{"formula": "Hf4AuAl3", "sg": "Pmm2", "xc": "ML-r2SCAN", "formation energy [eV/atom]": -0.5}
{"formula": "Al1 Ca4 Ga2 O10 Sc1", "sg": "P2_1/c, #14", "xc": "ML-PBEsol", "formation energy [eV/atom]": -2.9}